Calculated results with some random noise added

We ran approximate DFT-HSE06 on a Mg–O defect pair (Mg_Si–O_C) in 4H-silicon carbide and found that its pairing energy for neutral pair from neutral constituents (isolated defects minus complex) is 6.12 eV. We ran approximate DFT-HSE06 on a F–Sr defect pair (F_O–Sr_Hf) in monoclinic hafnium oxide [#14] (remark: the host may rearrange around F_O–Sr_Hf(+1); the host may rearrange around Sr_Hf(0)) and found that its pairing energy for F_O⁺¹ + Sr_Hf⁰ → (F_O–Sr_Hf)⁺¹ (isolated defects minus complex) is 0.77 eV. We ran approximate DFT-HSE06 on a P–N defect pair (P_N–N_i) in gallium nitride (remark: P_N–N_i(+3) has rearranged away from the named sites) and found that its pairing energy for P_N⁺¹ + N_i⁺² → (P_N–N_i)⁺³ (isolated defects minus complex) is 3 eV. We ran approximate DFT-HSE06 on a S–H defect pair (S_C–H_i) in cubic diamond (carbon) and found that its pairing energy for S_C⁺¹ + H_i⁰ → (S_C–H_i)⁺¹ (isolated defects minus complex) is 2.71 eV. We ran approximate DFT-HSE06 on a N–vacancy defect pair (N_O–V_O) in alpha-alumina and found that its pairing energy for N_O⁰ + V_O⁺² → (N_O–V_O)⁺² (isolated defects minus complex) is 0.22 eV. We ran approximate DFT-HSE06 on a P–Si defect pair (P_In–Si_In) in indium phosphide and found that its pairing energy for P_In⁺¹ + Si_In⁺¹ → (P_In–Si_In)⁺² (isolated defects minus complex) is 0.01 eV. When a Li–Ti defect pair (Li_Ga–Ti_Ga) in monoclinic gallium oxide is calculated with approximate DFT-HSE06, the pairing energy for Li_Ga⁰ + Ti_Ga⁺¹ → (Li_Ga–Ti_Ga)⁺¹ (isolated defects minus complex) is 0.39 eV. We ran approximate DFT-HSE06 on a S–Zn defect pair (S_Si–Zn_Si) in silicon and found that its pairing energy for S_Si⁺¹ + Zn_Si⁻¹ → (S_Si–Zn_Si)⁰ (isolated defects minus complex) is 2.48 eV. When a Hf–N defect pair (Hf_Y–N_O) in cubic yttrium oxide is calculated with approximate DFT-HSE06, the pairing energy for Hf_Y⁺¹ + N_O⁰ → (Hf_Y–N_O)⁺¹ (isolated defects minus complex) is -0.06 eV. When Al on Si's site next to interstitial F in alpha-quartz SiO2 [P3221] is calculated with approximate DFT-HSE06 (remark: Al_Si–F_i can rearrange into a lower defect; F_i can rearrange into a lower defect), the pairing energy for Al_Si⁻¹ + F_i⁰ → (Al_Si–F_i)⁻¹ (isolated defects minus complex) is 0.26 eV.